Estimates from a network trained on simulations for materials that may not exist (not simulated directly)

Calculations on CuCl$_3$F$_4$ [P-1, no. 2] with ML-r2SCAN+U+rVV10 yield a predicted bandgap of 0.2 eV.
With ML-DFT (r2SCAN), we obtain for Zr$_6$Co$_7$Ga$_{16}$ [Fm-3m, no. 225] a direction-averaged coefficient of linear thermal expansion (CLTE) at 300 K of 12 ppm/K.
With ML-r2SCAN with HSE06's shift, we obtain for amorphous Ga71Nb16Al13 oxide (remark: a learned potential made the glass; this method failed a lab check) a predicted Tauc band gap of 4.3 eV.
Calculations on the TiN(001)/CaWO$_4$(112) interface with ML-r2SCAN+rVV10 with HSE06 band edges yield an n-type Schottky barrier height of 0.6 eV.
With ML-r2SCAN+rVV10 with HSE06 band edges, we obtain for 1L-TiS$_3$/Rh(111) (remark: this method failed a lab check) an n-type Schottky barrier height of 0.2 eV.
Calculations on β-Al0.25Ga1.75O3/β-Al1.25In0.25Ga0.5O3 on β-In0.25Ga1.75O3(010) with an ML model of a dielectric-dependent hybrid+SOC (remark: this method failed a lab check) yield a valence-band offset (β-Al$_{0.25}$Ga$_{1.75}$O$_3$ minus β-Al$_{1.25}$In$_{0.25}$Ga$_{0.5}$O$_3$) of 0.2 eV.
Calculations on Na$_3$TlMgCl$_6$ [R-3c, no. 167] with ML-r2SCAN+rVV10 yield a predicted bandgap of 4.3 eV.
Calculations on GdNiSn2 [Cmcm] with ML-DFT-PBEsol yield a resistivity ρ at 300 K of 32 μΩ·cm.
With ML-DFT (r2SCAN), we obtain for CeMnO$_4$ [I4$_1$/amd, no. 141] (at 300 K) a lattice thermal conductivity κ$_{pure}$ of isotopically pure material of 12 W m⁻¹ K⁻¹.
With ML-r2SCAN with HSE06 band edges, we obtain for a Cl-on-S substitution in Cs$_3$Y$_2$ScS$_6$ [C2/m, no. 12] (remark: further charges may be stable) an ε(0/+1) − E$_v$ of 2.8 eV.
With ML-hybrid DFT (HSE06), we obtain for antisite C on the W sublattice in Zn$_2$WC$_2$N$_2$ [C2/c, no. 15] (remark: further charges may be stable) an ε(−1/0) − E$_v$ of 0.5 eV.
Calculations on HfO$_2$ with a CdGa metal gate with ML-DFT (r2SCAN) (remark: a learned potential made the glass; this method failed a lab check) yield an effective workfunction Φ$_{eff}$ of 3.8 eV.
Calculations on 3C-Ag(111) on an orthorhombic BaSiN$_2$(010) substrate with ML-r2SCAN+rVV10 with HSE06 band edges (remark: this method failed a lab check) yield an n-type Schottky barrier height of 3.8 eV.
Calculations on HfO$_2$ with a Ti$_3$In metal gate with ML-DFT (r2SCAN) (remark: a learned potential made the glass) yield an ideal work of separation with unrelaxed surfaces of 2.9 J m⁻².
With ML-r2SCAN+rVV10, we obtain for a-Ge–Si–Te (23 at.% Ge, 34 at.% Si and 43 at.% Te) (remark: a learned potential made the glass) a ρ of 4.5 g/cc.
With ML-r2SCAN+rVV10, we obtain for amorphous titanium aluminum oxide (Al/(Ti+Al) = 0.14) (remark: a learned potential made the glass) a ΔE$_{form}$ of -3.3 eV atom⁻¹.
With ML-hybrid DFT (HSE06), we obtain for Rb$_6$Er$_3$Sc$_3$Po$_2$Se$_{10}$ [Cm, no. 8] (remark: 4f levels left out) a predicted bandgap of 1.9 eV.
Calculations on the CaZr$_x$Ti$_{1-x}$O$_3$ (x = 0.25)/NaSbO$_3$ heterojunction, coherently strained to (001)-oriented SrTiO$_3$ with an ML model of a dielectric-dependent hybrid+SOC (remark: this method failed a lab check) yield a valence-band offset (CaZr$_{0.25}$Ti$_{0.75}$O$_3$ minus NaSbO$_3$) of 0.8 eV.
Calculations on GeTa$_2$O$_7$ [P2/c, no. 13] with ML-DFT (r2SCAN) yield a clamped-ion permittivity ε$_∞$ computed with the r2SCAN functional of 4.7.
With ML-DFT (r2SCAN), we obtain for a (101)-oriented surface of RhCd$_2$ [P4/mmm, no. 123] a surface formation energy of 1.1 J m⁻².
With ML-hybrid DFT (HSE06), we obtain for ReFe4B3 [I4/mcm] a predicted bandgap of 0.0 eV.
Calculations on a vacancy on the Dy sublattice in DyPdBi [F-43m, no. 216] (in the growth that favours it most) with ML-r2SCAN with HSE06 band edges (remark: further charges may be stable) yield an E$_{form}$ (E$_F$ at midgap) of 0.8 eV.
Calculations on orthorhombic SmCu3O5 [Cmcm] with ML-DFT (r2SCAN) yield an enthalpy of formation of -1.5 eV atom⁻¹.
With ML-HSE06+SOC, we obtain for the InAs$_{1-x}$P$_x$ (x = 0.875)/In$_x$Al$_{1-x}$As (x = 0.5625) heterojunction, coherently strained to (001)-oriented InP (remark: this method failed a lab check) a conduction-band offset (In$_{0.5625}$Al$_{0.4375}$As minus InAs$_{0.125}$P$_{0.875}$) of 0.2 eV.
With ML-DFT (r2SCAN), we obtain for Pa3ZrAg8 [P3m1] an incompressibility of 108 GPa.
Calculations on Ca2PN3 [Cmc21] with ML-DFT (r2SCAN) yield a clamped-ion permittivity ε$_∞$ computed with the r2SCAN functional of 4.5.
With an ML model of a dielectric-dependent hybrid+SOC, we obtain for the Ba$_{0.5}$Sr$_{0.5}$Zr$_{0.25}$Hf$_{0.75}$O$_3$/Ba$_x$Sr$_{1-x}$TiO$_3$ (x = 0.5) heterojunction, coherently strained to (001)-oriented LaAl$_{0.75}$Ga$_{0.25}$O$_3$ (remark: this method failed a lab check) a conduction-band offset (Ba$_{0.5}$Sr$_{0.5}$TiO$_3$ minus Ba$_{0.5}$Sr$_{0.5}$Zr$_{0.25}$Hf$_{0.75}$O$_3$) of -1.7 eV.
With an ML model of the study of adsorption in HSE06+D4 (starting from r2SCAN's structures), we obtain for a (310)-oriented surface of InGa$_3$Sb$_4$ [P-43m, no. 215] an OH adsorption energy (HSE06+D4) of -0.1 eV.
With ML-r2SCAN+rVV10, we obtain for SrHoInTe$_4$ [P2$_1$/c, no. 14] (remark: 4f levels left out) a predicted bandgap of 1.0 eV.
With ML-DFT (r2SCAN), we obtain for Lu3Si5 on AlN(10-10) a specific interface energy γ$_i$ of 1.3 J m⁻².
Calculations on antifluorite K$_2$S(111) on a trigonal La$_2$O$_3$(0001) substrate with ML-r2SCAN+rVV10 with HSE06 band edges yield a valence-band offset (K$_2$S minus La$_2$O$_3$) of 1.3 eV.
With ML-r2SCAN with HSE06 band edges, we obtain for a Ba-on-K substitution in wadeite (K$_2$ZrSi$_3$O$_9$) (in the growth that favours it most) (remark: further charges may be stable) an E$_{form}$ (E$_F$ at midgap) of -0.9 eV.